# Approximate values from a learned model (not calculations)

Calculations on Pt₂SeS [Cmm2, no. 35] (at 300 K) with ML-r²SCAN yield a lattice thermal diffusivity of 18.9 mm²/s.

Calculations on Cu₂Zn₄VSi₂ [P6/mmm, no. 191] with ML-r²SCAN yield an elastic constant (C12) of 88 GPa.

Calculations on a neutral P vacancy in BaSn2P2 [R-3m] (P-rich) with ML-r2SCAN+rVV10 yield a unrelaxed formation energy of 2.46 eV.

Calculations on Pd₆MgY [P4/mmm, no. 123] with ML-r²SCAN yield a wavelength (dip in reflectance) of 686 nm.

With ML-r2SCAN+rVV10 with HSE06 band edges, we obtain for Nd on Zn's site in Hg2CdZn2Te5 [I-4m2] (remark: further charges may be stable; 4f levels left out) a transition level below conduction band (0/-1) of 0.01 eV.

With ML-r²SCAN, we obtain for SnMg₂S₄ [I4̄2m, no. 121] a largest shear d of 16.0 pC/N.

Calculations on Nd14Co3Sb3Se7O44 [Pna21] with ML-r2SCAN+U yield a hole density of states mass of 7.9 m_e.

Calculations on Mg₅CoTh [P4/mmm, no. 123] with ML-r²SCAN yield a reflectance (650 nm) of 61.9 %.